Estimated by a model fitted to DFT

GaN, silicon–iron complex (Si_Ga–Fe_i)
functional: estimated HSE
remark: shallow levels aren't counted
(+2/+1) level relative to the valence band maximum: 2.13 eV

HfO2 in Pca2_1, orthorhombic, yttrium–chromium complex (Y_Hf–Cr_i)
functional: ML-predicted HSE
binding energy (energy cost of separating the pair) for (Y_Hf-Cr_i)^-4 formed from Y_Hf^-1 + Cr_i^-3: -0.09 eV

zinc-blende SiGe in F-43m, cubic, lutetium–platinum complex (Lu_Si–Pt_Ge), ordered mixed crystal
functional: surrogate HSE
remark: shallow levels aren't counted
(+1/0) level relative to the valence band maximum: 0.15 eV

4H-SiC, chlorine–chlorine complex (Cl_C–Cl_i)
functional: estimated HSE
remark: shallow levels aren't counted
(0/−1) level relative to the valence band maximum: 2.97 eV